Machine-learning estimates, not calculations

{"compound": "alpha-quartz SiO2", "space_group": "P3221", "system": "complex of iron on the silicon site and a Na_i interstitial", "method": "surrogate HSE06", "complex binding energy for total charge 0 [eV]": 1.26}
{"compound": "SnO", "space_group": "P4/nmm", "system": "Ta atom at an interstitial site [+2], tetragonal", "method": "ML-estimated HSE06", "migration barrier [eV]": 1.29}
{"compound": "zinc-blende BAs", "system": "nearest-neighbour pair of Mo at a site normally held by B and substitutional Al on the B site", "method": "surrogate HSE06", "binding energy of the 0 complex [eV]": 0.1}
{"compound": "β-Ga2O3", "system": "fluorine interstitial paired with a F_i interstitial", "method": "ML-estimated HSE06", "binding energy (positive if they attract) (Fermi level at the conduction band's bottom) [eV]": 0.06}
{"compound": "SnO2", "space_group": "P42/mnm", "system": "migration of interstitial tungsten, rutile, charge +2", "method": "surrogate r2SCAN", "migration barrier [eV]": 1.5}
{"compound": "α-Al2O3", "system": "Na_i-O_i complex", "method": "estimated HSE06", "binding energy for Na_i(+1) + O_i(+1) → Na_i–O_i(+2) [eV]": -0.14}
{"compound": "SiGe, ordered as zinc blende (the real alloy is random)", "system": "Si at a Ge site next to a Ni atom at an interstitial site", "method": "surrogate HSE06", "binding energy (positive if they attract) (Fermi level at mid-gap) [eV]": 0.3}
{"compound": "4H-SiC", "system": "P on C's site next to interstitial Cr", "method": "estimated HSE06", "binding energy (positive if they attract) (Fermi level at the conduction band's bottom) [eV]": 0.68}
{"compound": "zinc-blende GaAs", "system": "one Cu atom in place of a host Ga atom as a nearest neighbour of Mg on the Ga sublattice", "method": "ML-HSE06", "remark": "shallow levels aren't counted", "location of ε(-2/-3) above the valence band edge [eV]": 0.86}
{"compound": "CuAu-I ordered InGaAs2", "system": "Mg at a Ga site next to a vacancy on the As site, an ordered alloy", "method": "estimated HSE06", "energy lowering upon pairing, Mg_Ga(-1) + v_As(+1) → Mg_Ga–v_As(0) [eV]": 0.73}
{"compound": "bixbyite In2O3", "system": "Ga atom occupying an In site next to interstitial N", "method": "estimated HSE06", "binding energy (positive if they attract) (Fermi level at mid-gap) [eV]": 0.61}
{"compound": "diamond cubic Si", "system": "C interstitial as a nearest neighbour of Fe at an interstitial site", "method": "estimated HSE06", "binding energy of the complex formed via C_i(0) + Fe_i(0) → C_i–Fe_i(0) [eV]": 1.5}